| Crystal | Space group | Method | Result |
|---|---|---|---|
| Mg2RuAg2 | I4/mmm, no. 139 | ML-DFT (r2SCAN) | hyperbolic window width 0.000 eV |
| Cs2PdBr4 | Pa-3, no. 205 | ML-DFT (r2SCAN) | SOC-corrected cohesive energy 2.82 eV/atom |